# Surrogate-model predictions for known or invented materials

* amorphous 29Al2O3–38.7MgO–32.3SiO2 (mol%): an ML model of a learned potential dens. 2.7 g cm⁻³
* amorphous 82.9SiO2–10.5La2O3–6.6MgO (mol%): an ML model of a learned potential dens. 3.1 g cm⁻³
* amorphous Al51Mg37Si12 oxide: an ML model of a learned potential dens. 2.8 g cm⁻³
* amorphous As50Ge5Se10S35: an ML model of a learned potential dens. 3.6 g cm⁻³